A fitted model's guesses for materials that may not exist

Calculations on LaPt2 on diamond(001) with ML-r2SCAN meta-GGA yield an interface energy of 4.33 J/m².